Rough figures, taken from calculations and perturbed at random

approximate HSE06 predicts that a complex of a chlorine atom occupying a carbon site and a silicon vacancy in 4H-SiC has a (+1/0) level measured from the valence band maximum of 1.79 eV.